Machine-learning estimates, not calculations

{"formula": "FePt(001) [P4/mmm]/SrMoO4(001) [I4_1/a]", "xc": "ML-estimated r2SCAN+rVV10", "remark": "this method failed a lab check: work of separation", "interfacial work of separation [J m⁻²]": 1.47}
{"formula": "Ba3SnO(110) [Pm-3m]/Pt3Si(10-1) [C2/m]", "xc": "ML-estimated r2SCAN+rVV10", "interfacial work of separation [J m⁻²]": 2.24}
{"formula": "NbN(100) [Fm-3m]/Tb(0001) [P6_3/mmc]", "xc": "ML-estimated r2SCAN+rVV10", "interfacial work of separation [J m⁻²]": 2.72}
{"formula": "LiCl(100) [Fm-3m]/LaCuOS(001) [P4/nmm]", "xc": "ML-estimated r2SCAN+rVV10", "interfacial work of separation [J m⁻²]": 0.53}
{"formula": "YAg(111) [Pm-3m]/LiTl(110) [Pm-3m]", "xc": "ML-estimated r2SCAN+rVV10", "interfacial work of separation [J m⁻²]": 1.63}
{"formula": "Ti2AlC(0001) [P6_3/mmc]/LaCu2(0001) [P6/mmm]", "xc": "ML-estimated r2SCAN+rVV10", "interfacial work of separation [J m⁻²]": 3.76}
{"formula": "ZnAl2S4(110) [Fd-3m]/HfO2(110) [Pca2_1]", "xc": "ML-estimated r2SCAN+rVV10", "interfacial work of separation [J m⁻²]": 1.13}
{"formula": "LaMg3(100) [Fm-3m]/Ca3V2O8(100) [C2/m]", "xc": "ML-estimated r2SCAN+rVV10", "remark": "this method failed a lab check: work of separation", "interfacial work of separation [J m⁻²]": 1.25}
{"formula": "I41/amd NbBO4(110) on Fm-3m Li3Sb(111)", "xc": "ML-estimated r2SCAN+rVV10", "interfacial work of separation [J m⁻²]": 1.04}
{"formula": "Ti6O(0001) [P-31c]/ScAl3(111) [Pm-3m]", "xc": "ML-estimated r2SCAN+rVV10", "interfacial work of separation [J m⁻²]": 3.88}
{"formula": "Im-3m V(111) on P63/mmc MoS2(0001)", "xc": "ML-estimated r2SCAN+rVV10", "remark": "this method failed a lab check: work of separation", "interfacial work of separation [J m⁻²]": 2.17}
{"formula": "I4/mmm In(110) on Pm-3m RuAl(100)", "xc": "ML-estimated r2SCAN+rVV10", "interfacial work of separation [J m⁻²]": 4.2}
{"formula": "TiAl(001) [P4/mmm]/HoNiSb(110) [F-43m]", "xc": "ML-estimated r2SCAN+rVV10", "remark": "this method failed a lab check: work of separation", "interfacial work of separation [J m⁻²]": 3.08}
{"formula": "ZrSi2(021) [Cmcm]/PdHg(110) [P4/mmm]", "xc": "ML-estimated r2SCAN+rVV10", "interfacial work of separation [J m⁻²]": 2.31}
{"formula": "TiO2(101) [P4_2/mnm]/MgH2(101) [P4_2/mnm]", "xc": "ML-estimated r2SCAN+rVV10", "interfacial work of separation [J m⁻²]": 2.2}
{"formula": "ZnSnF6(01-12) [R-3]/CaCO3(10-14) [R-3c]", "xc": "ML-estimated r2SCAN+rVV10", "interfacial work of separation [J m⁻²]": 0.69}
{"formula": "Al(100) [Fm-3m]/CsCuO(110) [Cmcm]", "xc": "ML-estimated r2SCAN+rVV10", "remark": "this method failed a lab check: work of separation", "interfacial work of separation [J m⁻²]": 0.41}
{"formula": "GeO2(101) (rutile type) with a Ba(110) overlayer", "xc": "ML-estimated r2SCAN+rVV10", "remark": "this method failed a lab check: a work of adhesion's change between two substrates", "interfacial work of separation [J m⁻²]": 2.73}
{"formula": "C2/m NbSb2(001) on Pm-3m YZn(100)", "xc": "ML-estimated r2SCAN+rVV10", "interfacial work of separation [J m⁻²]": 2.63}
{"formula": "wolframite-type InTaO4(010) with a Pb(111) overlayer", "xc": "ML-estimated r2SCAN+rVV10", "remark": "this method failed a lab check: a work of adhesion's change between two substrates", "interfacial work of separation [J m⁻²]": 0.67}
{"formula": "Ni2Ge(001) [Pnma]/Mg2PN3(100) [Cmc2_1]", "xc": "ML-estimated r2SCAN+rVV10", "remark": "this method failed a lab check: work of separation", "interfacial work of separation [J m⁻²]": 1.74}
{"formula": "MoO2(100) [P4_2/mnm]/SrTl(110) [Pm-3m]", "xc": "ML-estimated r2SCAN+rVV10", "interfacial work of separation [J m⁻²]": 1.51}
{"formula": "Ta4AlC3(0001) [P6_3/mmc]/CsPbF3(110) [Pm-3m]", "xc": "ML-estimated r2SCAN+rVV10", "remark": "this method failed a lab check: work of separation", "interfacial work of separation [J m⁻²]": 0.93}
{"formula": "Ag2SO4(011) [Fddd]/CaZrO3(100) [Pnma]", "xc": "ML-estimated r2SCAN+rVV10", "interfacial work of separation [J m⁻²]": 1.36}
{"formula": "Cu(100) [Fm-3m]/YOF(0001) [R-3m]", "xc": "ML-estimated r2SCAN+rVV10", "remark": "this method failed a lab check: work of separation", "interfacial work of separation [J m⁻²]": 0.47}
{"formula": "HfRu(111) [Pm-3m]/Ta5N6(0001) [P6_3/mcm]", "xc": "ML-estimated r2SCAN+rVV10", "interfacial work of separation [J m⁻²]": 3.59}
{"formula": "Nb5N6(10-10) [P6_3/mcm]/ScB2(11-20) [P6/mmm]", "xc": "ML-estimated r2SCAN+rVV10", "interfacial work of separation [J m⁻²]": 3.85}
{"formula": "SrSn(010) [Cmcm]/Ti6O(0001) [P-31c]", "xc": "ML-estimated r2SCAN+rVV10", "interfacial work of separation [J m⁻²]": 1.54}
{"formula": "MgCu2(110) [Fd-3m]/YPt3(100) [Pm-3m]", "xc": "ML-estimated r2SCAN+rVV10", "interfacial work of separation [J m⁻²]": 3.82}
{"formula": "LaCuO3(10-14) [R-3c]/ThTe(110) [Pm-3m]", "xc": "ML-estimated r2SCAN+rVV10", "interfacial work of separation [J m⁻²]": 5.87}
{"formula": "CaZrO3(010) [Pnma]/ZrCl2(0001) [R3m]", "xc": "ML-estimated r2SCAN+rVV10", "interfacial work of separation [J m⁻²]": 0.34}
{"formula": "Cu(100) [Fm-3m]/FeNi3(110) [Pm-3m]", "xc": "ML-estimated r2SCAN+rVV10", "interfacial work of separation [J m⁻²]": 4.04}